Approximate values: calculated results with some random noise added.

If you need the metastable (2+/+) double donor level above the valence band for an As_Ge-H_i pair in rutile GeO2, approximate HSE06 gives 3.19 eV.
In the approximate HSE06 description of F on O's site next to a vacancy of O in Si2N2O (Cmc21) (remark: the host may rearrange around F_O(0)), the binding energy Eb (energy released on pairing) for neutral pair from neutral constituents is -0.2 eV.
Method: approximate r2SCAN; property: free energy of solute segregation to grain boundaries; structure: Al alloyed with Y (T = 600 K); value: -1.01 eV.
The entry for a F_O-Sr_La pair in rhombohedral perovskite LaAlO3 records the approximate HSE06 binding energy Eb (energy released on pairing) for neutral pair from neutral constituents as about 5.2 eV.
With exchange and correlation described by approximate r²SCAN (VASP, on a learned potential's structure, coarse mesh), the GB segregation energy E_seg per defect for the second variant of the (10-14) grain boundary in ruthenium with its loosely packed atom missing is about -0.83 eV.
Checked the approximate r2SCAN interfacial segregation energy relative to bulk Al0.25Ga0.75As for Mg_Al or Mg_Ga at the Al0.25Ga0.75As/GaAs(001) interface (0.78·10¹⁴ at./cm²) and got about 0.0 eV.
The approximate r2SCAN barrier to long-range migration in three dimensions for Cl migration by the interstitial mechanism in ZnSe (F-43m, zinc-blende, charge -1) is about 0.8 eV.
The approximate r²SCAN+rVV10 with HSE06 band edges data give the conduction-band offset (XeF4 minus GaN) for P21/c XeF4(10-2) on F-43m GaN(110) as about 0.97 eV.
If you need the binding energy Eb (energy released on pairing) for Al_Ga^× + V_Ga^× → (Al_Ga-V_Ga)^× for an Al_Ga-V_Ga pair in beta-Ga2O3 (C2/m, monoclinic) (remark: Al_Ga–v_Ga can rearrange into a lower defect; v_Ga can rearrange into a lower defect), approximate HSE06 gives -0.10 eV.
Method: approximate HSE06; property: (+/0) donor level above the valence band; structure: a Ca_Ga-Mn_Ga pair in GaN; value: 0.97 eV.
Evaluating the E(impurity at interface) − E(impurity in bulk Ge) for Si in place of Ge at the interface of GaAs on Ge(110) (0.73×10¹⁴ per cm²) with approximate r2SCAN gives -0.06 eV.
The (0/−) acceptor level above the valence band for a Si_Hf-V_Hf pair in HfSiO4 (I4_1/amd, tetragonal), according to approximate PBE0, is 1.60 eV.
Note on monoclinic ZrTe3 (001)/trigonal SnS2 (0001) (remark: this method failed a lab check: a barrier's change between two metals on one substrate): EF − Ev at the interface with approximate r²SCAN+rVV10 with HSE06 band edges is about 2.64 eV.
The approximate r2SCAN functional places the E(impurity at interface) − E(impurity in bulk Ge) for tellurium occupying Ge or Si lattice sites at the interface of germanium on (001)-oriented silicon (1.69·10¹⁴ at./cm²) at about -0.07 eV.
